Machine-learning estimates, not calculations

surrogate r2SCAN+rVV10 run on Cmc21 WP2(010) on P63/mmc V2AlC(10-10) finished: work of separation = 1.68 J/m²
surrogate r2SCAN+rVV10 run on Pm-3m TlCl(100) on P63mc MgTe(11-20) finished: work of separation = 0.37 J/m²
surrogate r2SCAN+rVV10 run on R32 Ni3Se2(01-12) on P213 CoSi(100) finished: work of separation = 1.13 J/m²
surrogate r2SCAN+rVV10 run on hcp Er(0001) on an orthorhombic HfSi(110) substrate finished: work of separation = 2.76 J/m²